Surrogate-model predictions

1. zincite (ZnO), Te_O substitution beside germanium at a zinc site: ML-predicted HSE06 defect-pair binding energy for Ge_Zn(+2) + Te_O(0) → Ge_Zn–Te_O(+2) 0.19 eV
2. wurtzite gallium nitride in No. 186, Ti replacing Ga complexed with a vanadium interstitial defect: surrogate HSE06 (remark: shallow levels aren't counted) transition level below conduction band (+3/+2) 1.82 eV